Estimates for ideal, clean interfaces

Within ML-estimated r²SCAN+rVV10, Fd-3m ZnAl2O4(110) on P-43m Cu3VSe4(110) is found to have an ideal work of separation (W$_{sep}$) of 1.02 J m-2.

a film of P31c Si$_3$N$_4$ (10-10) on Fm-3m CeO$_2$ (110) was studied in ML-estimated r²SCAN+rVV10, where its ideal work of separation (W$_{sep}$) equals 2.41 J m-2.

Within ML-estimated r²SCAN+rVV10, a film of P4$_2$/mnm IrO$_2$ (110) on P6$_2$22 NbSi$_2$ (0001) is found to have an ideal work of separation (W$_{sep}$) of 3.37 J m-2.

Within ML-estimated r²SCAN+rVV10, Pd (111)/CaTiO$_3$ (001) (remark: this method failed a lab check: a work of adhesion's change between two substrates) is found to have a separation work of 1.18 J m-2.

Within ML-estimated r²SCAN+rVV10, a film of P6/mmm BaAg$_5$ (11-21) on Fm-3m SrTe (100) (remark: this method failed a lab check: work of separation) is found to have an ideal work of separation (W$_{sep}$) of 0.63 J m-2.

a film of Pm-3m Ni$_3$Si (100) on Fd-3m MgIn$_2$S$_4$ (100) was studied in ML-estimated r²SCAN+rVV10 (remark: this method failed a lab check: work of separation), where its ideal work of separation (W$_{sep}$) equals 2.51 J m-2.

Within ML-estimated r²SCAN+rVV10, a film of P6$_3$/mmc GaS (0001) on R-3m TlSbTe$_2$ (11-20) is found to have an ideal work of separation (W$_{sep}$) of 0.24 J m-2.

Within ML-estimated r²SCAN+rVV10, a film of I4/mmm ZrH$_2$ (101) on P6/mmm SrAg$_5$ (10-10) is found to have an ideal work of separation (W$_{sep}$) of 1.53 J m-2.

Within ML-estimated r²SCAN+rVV10, Pt3Sn(111) on Ti-ended Ti3AlC2(0001) (312 MAX structure) (remark: this method has passed no lab check, and failed one on pairs that react) is found to have a separation work of 4.98 J m-2.

I4/mcm CuAl2(101) on Pm-3m MgAu(110) was studied in ML-estimated r²SCAN+rVV10, where its ideal work of separation (W$_{sep}$) equals 2.04 J m-2.

Within ML-estimated r²SCAN+rVV10, a film of Pm-3n V$_3$Ge (100) on Pnma PdSi (101) is found to have an ideal work of separation (W$_{sep}$) of 3.44 J m-2.

a film of Fm-3m Co (111) on Cmcm NbB (001) was studied in ML-estimated r²SCAN+rVV10, where its ideal work of separation (W$_{sep}$) equals 4.26 J m-2.

Within ML-estimated r²SCAN+rVV10, a film of Fd-3m YNi$_2$ (111) on Fm-3m Co$_2$MnSi (111) is found to have an ideal work of separation (W$_{sep}$) of 3.77 J m-2.

Within ML-estimated r²SCAN+rVV10, a film of Fm-3m Rh (111) on Fm-3m PbTe (110) (remark: this method failed a lab check: work of separation) is found to have an ideal work of separation (W$_{sep}$) of 1.69 J m-2.

Within ML-estimated r²SCAN+rVV10, a film of P-3m1 Tm$_2$O$_2$S (0001) on P-3m1 CaZn$_2$As$_2$ (10-11) is found to have an ideal work of separation (W$_{sep}$) of 0.69 J m-2.

Within ML-estimated r²SCAN+rVV10, a film of I4/mmm ZrAl$_3$ (101) on Pm-3m CuAu$_3$ (100) is found to have an ideal work of separation (W$_{sep}$) of 3.38 J m-2.

Pm-3n W(111) on Fm-3m Li2Se(111) was studied in ML-estimated r²SCAN+rVV10 (remark: this method failed a lab check: work of separation), where its ideal work of separation (W$_{sep}$) equals 1.75 J m-2.

Within ML-estimated r²SCAN+rVV10, a film of P6$_3$/mmc Os (0001) on C2/m NbSb$_2$ (20-1) is found to have an ideal work of separation (W$_{sep}$) of 2.91 J m-2.

Within ML-estimated r²SCAN+rVV10, I41/amd Mo2N(001) on I-4 Ni3P(100) is found to have an ideal work of separation (W$_{sep}$) of 3.8 J m-2.

Within ML-estimated r²SCAN+rVV10, a film of P4/mmm FePt (001) on I4/mcm TlSe (100) (remark: this method failed a lab check: work of separation) is found to have an ideal work of separation (W$_{sep}$) of 2.03 J m-2.

Within ML-estimated r²SCAN+rVV10, Fd-3m YIr2(111) on Fm-3m LaSb(100) is found to have an ideal work of separation (W$_{sep}$) of 2.23 J m-2.

Within ML-estimated r²SCAN+rVV10, a film of P6$_2$22 NbGe$_2$ (0001) on R-3m PtCoO$_2$ (0001) is found to have an ideal work of separation (W$_{sep}$) of 5.66 J m-2.

Pmmn TaNi3(010) on Im-3m Na(110) was studied in ML-estimated r²SCAN+rVV10, where its ideal work of separation (W$_{sep}$) equals 1.68 J m-2.

Within ML-estimated r²SCAN+rVV10, Hf (0001)/MoSi$_2$ (101) (remark: this method has passed no lab check, and failed one on pairs that react) is found to have a separation work of 4.19 J m-2.

Al$_3$Sc (111)/SnO2-terminated BaSnO$_3$ (001) was studied in ML-estimated r²SCAN+rVV10 (remark: this method failed a lab check: a work of adhesion's change between two substrates), where its separation work equals 2.19 J m-2.

Within ML-estimated r²SCAN+rVV10, Ga (010)/O-terminated PtCoO$_2$ (0001) (remark: this method has passed no lab check, and failed one on pairs that react) is found to have a separation work of 3.14 J m-2.

Within ML-estimated r²SCAN+rVV10, a film of I4/mmm Pt$_2$Si (100) on Fm-3m Au (111) is found to have an ideal work of separation (W$_{sep}$) of 2.53 J m-2.

a film of C2/m NbTe$_2$ (20-1) on R-3 SbI$_3$ (0001) was studied in ML-estimated r²SCAN+rVV10 (remark: this method failed a lab check: work of separation), where its ideal work of separation (W$_{sep}$) equals 0.23 J m-2.

Within ML-estimated r²SCAN+rVV10, a film of Cmcm TiSi$_2$ (010) on Pnnm Pd$_2$B (010) is found to have an ideal work of separation (W$_{sep}$) of 2.84 J m-2.

Within ML-estimated r²SCAN+rVV10, a film of Fm-3m ScSb (100) on Cmc2$_1$ Sr$_2$Nb$_2$O$_7$ (010) (remark: this method failed a lab check: work of separation) is found to have an ideal work of separation (W$_{sep}$) of 0.52 J m-2.

a film of Pm-3m Pd$_3$Sn (111) on P-6m2 MoC (10-10) was studied in ML-estimated r²SCAN+rVV10, where its ideal work of separation (W$_{sep}$) equals 3.23 J m-2.

a film of P6/mmm YGa$_2$ (10-11) on P2$_1$/c Pd$_7$Se$_2$ (001) was studied in ML-estimated r²SCAN+rVV10, where its ideal work of separation (W$_{sep}$) equals 3.01 J m-2.